Crystal; Theory; Remark; Density [g/cm3]
a-Sb29Te30Se41 (at.%); ML-r²SCAN+rVV10; a learned potential made the glass; 5.45
a-(SnO2)0.5(ZrO2)0.4(GeO2)0.1; ML-r²SCAN+rVV10; a learned potential made the glass; 5.91
a-Sb16Te61Se23 (at.%); ML-r²SCAN+rVV10; a learned potential made the glass; 5.60
a-(HfO2)0.57(Al2O3)0.266(ZrO2)0.165; ML-r²SCAN+rVV10; a learned potential made the glass; 6.77
a-(ZnO)0.93(La2O3)0.07; ML-r²SCAN+rVV10; a learned potential made the glass; 5.71
Ti74Nb10B16 metallic glass (at.%); ML-r2SCAN meta-GGA; a learned potential made the glass; 5.00
a-(La2O3)0.496(Nb2O5)0.274(SiO2)0.23; ML-r²SCAN+rVV10; a learned potential made the glass; 5.45
a-Al0.61B0.39O1.167N0.222; ML-r²SCAN+rVV10; a learned potential made the glass; 2.73
a-(HfO2)0.62(GeO2)0.38; ML-r²SCAN+rVV10; a learned potential made the glass; 7.39
a-(SnO2)0.561(In2O3)0.237(Ga2O3)0.201; ML-r²SCAN+rVV10; a learned potential made the glass; 6.40
amorphous Cu27Zr43Ni13P17; ML-r2SCAN meta-GGA; a learned potential made the glass; 6.99
amorphous Y72Hf28 oxide; ML-r²SCAN+rVV10; a learned potential made the glass; 6.38
a-(SiO2)0.559(Al2O3)0.242(SrO)0.199; ML-r²SCAN+rVV10; a learned potential made the glass; 2.89
a-Si0.98W0.02O0.097N1.282; ML-r²SCAN+rVV10; a learned potential made the glass; 3.18
a-(SnO2)0.528(In2O3)0.227(SiO2)0.147(HfO2)0.098; ML-r²SCAN+rVV10; a learned potential made the glass; 6.45
amorphous Bi77Mg23 oxide; ML-r²SCAN+rVV10; a learned potential made the glass; 7.65
amorphous Si15Te15S70; ML-r²SCAN+rVV10; a learned potential made the glass; 2.67
a-(HfO2)0.655(Al2O3)0.115(Lu2O3)0.097(SiO2)0.133; ML-r²SCAN+rVV10; a learned potential made the glass; 7.70
Fe58Cr12Al10P20 metallic glass (at.%); ML-r2SCAN meta-GGA; a learned potential made the glass; 6.41
a-In38Si8Sb54 (at.%); ML-r²SCAN+rVV10; a learned potential made the glass; 6.16
Co74Ga4B22 metallic glass (at.%); ML-r2SCAN meta-GGA; a learned potential made the glass; 8.32
a-(La2O3)0.483(HfO2)0.305(Y2O3)0.11(Ta2O5)0.102; ML-r²SCAN+rVV10; a learned potential made the glass; 6.93
a-As57Sb4P6S33 (at.%); ML-r²SCAN+rVV10; a learned potential made the glass; 3.84
a-(WO3)0.539(HfO2)0.337(La2O3)0.124; ML-r²SCAN+rVV10; a learned potential made the glass; 6.74